crystal, space group, functional, mean electron effective mass [m_e]
Sn₂CaBaSr₂, Pmc2₁, ML-r2SCAN+rVV10, 0.242
RbNa3Pa4O12, Im-3, ML-r2SCAN, 4.7
KMoAs₂O₈, C2/m, ML-r2SCAN+U, 3.3
Cu3MgFe8O16, P-4m2, ML-r2SCAN+U, 2.62
Ba2Tm2Zn2S6O, P4mm, ML-r2SCAN, 0.42
MoWSe₂S₂, Pmc2₁, ML-r2SCAN+rVV10, 0.63
Mn₄Co₂SrO₁₂, C2, ML-r2SCAN+U+rVV10, 3.1
C₁₄H₁₃MgO₇, P2₁, ML-r2SCAN+rVV10, 9.0
RaSiP₂S₆O₂, P4/nmm, "ML-r2SCAN, without spin-orbit coupling, over all directions", 1.08
KAu7Cl12O7, P1, ML-r2SCAN+rVV10, 2.55
La₂N₂S, C2/c, ML-r2SCAN+rVV10, 0.60
Np2Sc3Tl2Ag3S10, P21, ML-r2SCAN, 4.2